Learned estimates of DFT results for real and hypothetical materials

[ML-r²SCAN] Al3ZnN (aluminum zinc nitride) in #8: shear modulus G = 62 GPa
[ML-r²SCAN+rVV10 with HSE06 band edges] α-Al(100)/LaFeO2(01-12) (R-3m) interface, fit 2 (remark: this method failed a lab check): electron injection barrier = 0.77 eV
[ML-r²SCAN+rVV10] Cs2Cd3S4 (cesium cadmium sulfide) in #72, (001) slab: surface energy γ = 0.37 J/m²
[ML-HSE06] TiSn7O16 in Immm, P on O's site (remark: further charges may be stable): trap level E_t − E_v (0/-1) = 2.95 eV
[ML-r²SCAN+rVV10] amorphous Zn65Sn23Mg12 oxide (remark: a learned potential made the glass): elastic modulus (E) = 108 GPa
[ML-r²SCAN+rVV10] I-42d MgGeAs2(001) on P63/mmc SrAgP(10-12) (remark: this method failed a lab check): work of interfacial separation = 1.36 J/m²
[ML-r²SCAN] intermetallic VFe2Pt9Au2 in #4: estimated VBM–CBM gap = 0.00 eV
[ML-r²SCAN] V3Pt on CdZnTe2(110): interfacial energy σ = 1.33 J/m²